Surrogate-model predictions

Crystal	Theory	Remark	Ideal work of separation [J m⁻²]
Sr2SnS4(100)/GeSb2Te4(0001) interface	estimated r2SCAN+rVV10	-	0.27
rock salt-structured TaC(110) covered by RuAl(110)	estimated r2SCAN+rVV10	this method has passed no lab check, and failed one on pairs that react	4.53
Cu3NbS4(110)/La2Zr2O7(110) interface	estimated r2SCAN+rVV10	-	0.66
Pd2B(101)/Cu(110) interface	estimated r2SCAN+rVV10	-	3.1
P-3m1 Pr2O2S(0001) on P21/m TiS3(001)	estimated r2SCAN+rVV10	-	0.52
Ni2Ge(101)/PtSi(100) interface	estimated r2SCAN+rVV10	-	3.21
YPt3(111)/NdPdBi(100) interface	estimated r2SCAN+rVV10	this method failed a lab check: work of separation	2.4
PtGe2(101)/CuRhO2(10-14) interface	estimated r2SCAN+rVV10	this method failed a lab check: work of separation	1.93
Rh(111)/Ca5P3O12F(0001) interface	estimated r2SCAN+rVV10	this method failed a lab check: work of separation	0.63
orthorhombic perovskite-structured YAlO3(010) covered by Ag(001)	estimated r2SCAN+rVV10	this method failed a lab check: a work of adhesion's change between two substrates	1.41
Ac(110)/KYS2(10-14) interface	estimated r2SCAN+rVV10	this method failed a lab check: work of separation	0.78
Ni2Si(100)/DyCl3(021) interface	estimated r2SCAN+rVV10	this method failed a lab check: work of separation	0.86
CoSi2(110)/Ca3WO6(001) interface	estimated r2SCAN+rVV10	this method failed a lab check: work of separation	1.48
P-3m1 Er2O2Se(0001) on P63/mmc WS2(0001)	estimated r2SCAN+rVV10	-	0.38
MnP-structured PdSi(011) covered by Na(110)	estimated r2SCAN+rVV10	this method has passed no lab check, and failed one on pairs that react	1.57
LaPt2(110)/ScSi(111) interface	estimated r2SCAN+rVV10	-	2.65
BiTaO4(110)/BaAgSb(10-12) interface	estimated r2SCAN+rVV10	-	1.38
PtCoO2(01-12)/hexagonal MoS2(0001) interface	estimated r2SCAN+rVV10	this method failed a lab check: work of separation	0.74
Si-terminated FeSi-structured CoSi(111) covered by Ni(001)	estimated r2SCAN+rVV10	this method has passed no lab check, and failed one on pairs that react	4.32
R-3c LaCuO3(01-12) on Pnma GdScO3(100)	estimated r2SCAN+rVV10	this method failed a lab check: work of separation	2.43
PrPt2(100)/Pd2Ge(10-10) interface	estimated r2SCAN+rVV10	-	3.16
P63/mcm Sc5Ge3(10-10) on Pm-3m ScRh3(100)	estimated r2SCAN+rVV10	-	4.66
Fm-3m RbF(100) on P213 FeSi(100)	estimated r2SCAN+rVV10	-	0.47
Fd-3m LaRu2(110) on P63/mmc MoS2(0001)	estimated r2SCAN+rVV10	this method failed a lab check: work of separation	1.64